Estimated by a model fitted to DFT

crystal, symmetry, system, theory, remark, result
diamond cubic silicon, -, complex of a vanadium interstitial and a substitutional Re impurity, estimated HSE06 hybrid DFT, -, "binding energy Eb ((Re_Si–vanadium_i)⁰ formed from Re_Si⁰ + vanadium_i⁰, positive means attraction) 1.29 eV"
baddeleyite-type hafnium oxide, -, complex of a substitutional K impurity at the Hf site and a substitutional In impurity at the Hf site (K_Hf–In_Hf), surrogate HSE06 hybrid DFT, shallow levels aren't counted, E(+1/0) - E_VBM 0.34 eV
zinc-blende gallium arsenide, -, "migration of the Bi interstitial, q=+1", estimated r2SCAN meta-GGA, -, migration barrier 1.01 eV
InGaZnO4, P2/m, "S on O's site next to S on O's site, an ordered alloy", ML-estimated HSE06 hybrid DFT, shallow levels aren't counted, E(+4/+2) - E_VBM 0.64 eV
zinc-blende SiGe, -, "complex of a substitutional vanadium impurity at the Si site and a substitutional N impurity at the Ge site, ordered alloy structure", ML-estimated HSE06 hybrid DFT, -, "binding energy Eb ((N_Ge–vanadium_Si)⁰ formed from N_Ge⁰ + vanadium_Si⁰, positive means attraction) 1.24 eV"
wurtzite GaN, P63mc, Hf on Ga's site next to Sr on Ga's site, ML-predicted HSE06 hybrid DFT, -, "binding energy Eb ((Hf_Ga–Sr_Ga)⁰ formed from Hf_Ga⁺¹ + Sr_Ga⁻¹, positive means attraction) 0.54 eV"
cuprite (cuprous oxide), -, complex of a substitutional Si impurity at the Cu site and a substitutional Al impurity at the Cu site (Si_Cu–Al_Cu), ML-HSE06 hybrid DFT, -, "binding energy Eb ((Al_Cu–Si_Cu)⁺¹ formed from Al_Cu⁰ + Si_Cu⁺¹, positive means attraction) 0.25 eV"
zinc-blende aluminum arsenide, -, "migration of the La interstitial, q=+3", ML-predicted r2SCAN meta-GGA, -, migration barrier 1.64 eV
monoclinic gallium oxide, -, complex of a Ga vacancy defect and a substitutional Ag impurity at the Ga site (Vac_Ga–Ag_Ga), estimated HSE06 hybrid DFT, -, "binding energy Eb ((Ag_Ga–Vac_Ga)⁻⁴ formed from Ag_Ga⁻² + Vac_Ga⁻², positive means attraction) -0.62 eV"
4H-silicon carbide, -, complex of a F interstitial and a Cu interstitial (F_i–Cu_i), ML-HSE06 hybrid DFT, -, "binding energy Eb (Fermi level at the valence band maximum, positive means attraction) 0.08 eV"
cubic carbon (C), #227, complex of a Cu interstitial and a native C interstitial (Cu_i–C_i), surrogate HSE06 hybrid DFT, -, "binding energy Eb (neutral pair from neutral constituents, positive means attraction) 3.78 eV"
θ-alumina, -, "migration of the As interstitial, q=+1", ML-r2SCAN meta-GGA, -, migration barrier 0.45 eV
cubic boron nitride (BN), #216, complex of a N vacancy defect and a substitutional Lu impurity at the B site (Vac_N–Lu_B), ML-HSE06 hybrid DFT, -, "binding energy Eb ((Lu_B–Vac_N)⁻¹ formed from Lu_B⁰ + Vac_N⁻¹, positive means attraction) 4.23 eV"
ZB indium phosphide, -, complex of a substitutional Ga impurity at the P site and a substitutional Ga impurity at the P site (Ga_P–Ga_P), ML-predicted HSE06 hybrid DFT, -, "binding energy Eb ((Ga_P–Ga_P)⁻¹ formed from Ga_P⁻¹ + Ga_P⁰, positive means attraction) 0.67 eV"
wurtzite aluminum nitride, #186, complex of a substitutional Li impurity at the Al site and a substitutional Fe impurity at the Al site (Li_Al–Fe_Al), surrogate HSE06 hybrid DFT, shallow levels aren't counted, E(+1/0) - E_VBM 0.5 eV
anatase (titanium dioxide), -, complex of a Cr interstitial and a substitutional Ga impurity at the Ti site (Cr_i–Ga_Ti), estimated HSE06 hybrid DFT, -, "binding energy Eb ((Ga_Ti–Cr_i)⁺⁵ formed from Ga_Ti⁻¹ + Cr_i⁺⁶, positive means attraction) 1.08 eV"
rock-salt magnesium oxide, -, "migration of the Nb interstitial, q=+2", estimated r2SCAN meta-GGA, -, migration barrier 1.39 eV
alpha-beryllium oxide, -, complex of a substitutional W impurity at the Be site and a substitutional Lu impurity at the Be site (W_Be–Lu_Be), ML-estimated HSE06 hybrid DFT, -, "binding energy Eb (neutral pair from neutral constituents, positive means attraction) 2.09 eV"
wurtzite ZnO, P63mc, Al on Zn's site next to As on Zn's site, ML-predicted HSE06 hybrid DFT, shallow levels aren't counted, E(+4/+3) - E_VBM 0.77 eV
zircon (ZrSiO4), -, complex of a Si vacancy defect and a substitutional Na impurity at the Si site (Vac_Si–Na_Si), ML-predicted HSE06 hybrid DFT, shallow levels aren't counted, E(-2/-3) - E_VBM 2.95 eV
2H-WS2, P63/mmc, K on W's site next to O on S's site, surrogate HSE06 hybrid DFT, -, "binding energy Eb ((K_W–O_S)⁻³ formed from K_W⁻³ + O_S⁰, positive means attraction) 1.06 eV"
zinc-blende ZnS, #216, complex of a substitutional W impurity at the Zn site and a substitutional As impurity at the Zn site (W_Zn–As_Zn), surrogate HSE06 hybrid DFT, -, "binding energy Eb ((As_Zn–W_Zn)⁻¹ formed from As_Zn⁻¹ + W_Zn⁰, positive means attraction) 0.54 eV"
rutile SnO2, P42/mnm, Mg on Sn's site next to a vacancy of Sn, ML-predicted HSE06 hybrid DFT, shallow levels aren't counted, E(+1/0) - E_VBM 0.39 eV
cubic calcium fluoride, -, complex of a Ca vacancy defect and a substitutional O impurity at the F site (Vac_Ca–O_F), ML-estimated HSE06 hybrid DFT, -, "binding energy Eb ((O_F–Vac_Ca)⁺¹ formed from O_F⁺¹ + Vac_Ca⁰, positive means attraction) 2.71 eV"
monoclinic zirconia, #14, complex of a F interstitial and a substitutional Se impurity at the O site (F_i–Se_O), surrogate HSE06 hybrid DFT, shallow levels aren't counted, E(+3/+2) - E_VBM 1.15 eV
bixbyite indium oxide, -, complex of a substitutional Ti impurity at the In site and a substitutional Ti impurity at the In site (Ti_In–Ti_In), ML-HSE06 hybrid DFT, -, "binding energy Eb (Fermi level at the host's own trapped hole's level, positive means attraction) -0.25 eV"
rutile germanium dioxide, #136, complex of a substitutional Ba impurity at the Ge site and a substitutional Al impurity at the Ge site (Ba_Ge–Al_Ge), ML-HSE06 hybrid DFT, -, "binding energy Eb ((Al_Ge–Ba_Ge)⁻¹ formed from Al_Ge⁻¹ + Ba_Ge⁰, positive means attraction) 0.59 eV"
zinc-blende GaP, F-43m, Ag on Ga's site next to interstitial F, ML-HSE06 hybrid DFT, shallow levels aren't counted, E(-1/-2) - E_VBM 0.98 eV
HfZrO4, Pc, "Ca migration by the interstitial mechanism, ordered ferroelectric, charge +2", surrogate r2SCAN meta-GGA, -, migration barrier 2.01 eV
rock-salt titanium carbide, -, migration of the Ta_C–Vac_C pair, ML-estimated r2SCAN meta-GGA, -, migration barrier 4.72 eV
alpha-quartz silica, -, complex of a Fe interstitial and a substitutional Mg impurity at the Si site (Fe_i–Mg_Si), estimated HSE06 hybrid DFT, -, "binding energy Eb (Fermi level at the valence band maximum, positive means attraction) 1.48 eV"
sinoite (disilicon dinitride oxide), -, complex of a Si vacancy defect and a substitutional Hf impurity at the Si site (Vac_Si–Hf_Si), estimated HSE06 hybrid DFT, -, "binding energy Eb ((Hf_Si–Vac_Si)⁻⁴ formed from Hf_Si⁰ + Vac_Si⁻⁴, positive means attraction) 1.34 eV"